| Crystal | Space group | Functional | Refractive index at 589 nm |
|---|---|---|---|
| orthorhombic GaSCl | Pmn2_1 | ML-r²SCAN+rVV10 shifted to the HSE06 gap | 2.1 |
| Ba5Mg5Si4N12 | P1 | ML-r²SCAN shifted to the HSE06 gap | 2.3 |
| cubic LiMgSb | F-43m | ML-r²SCAN+rVV10 shifted to the HSE06 gap | 3.3 |
| monoclinic Rb3K2OsO6 | C2/m | ML-r²SCAN shifted to the HSE06 gap | 1.9 |
| triclinic Mg2Mn5Fe2CoAsO14 | P1 | ML-r²SCAN+U shifted to the HSE06 gap | 2.3 |
| MnAlTeI | P3m1 | ML-r²SCAN+rVV10 shifted to the HSE06 gap | 2.6 |
| C17H14Cu2I2GaP | P-1 | ML-r²SCAN+rVV10 shifted to the HSE06 gap | 2.0 |
| K2PdH2Br8 | P21/c | ML-r²SCAN shifted to the HSE06 gap | 2.6 |
| cubic CaCd3S4 | P-43m | ML-r²SCAN+rVV10 shifted to the HSE06 gap | 2.3 |
| TaCl5 | Pnma | ML-r²SCAN+rVV10 shifted to the HSE06 gap | 2.1 |
| monoclinic Ba3LiCo2Br2F9 | Cc | ML-r²SCAN+U shifted to the HSE06 gap | 1.7 |
| orthorhombic Hg3SeS2 | Pnma | ML-r²SCAN+rVV10 shifted to the HSE06 gap | 3.2 |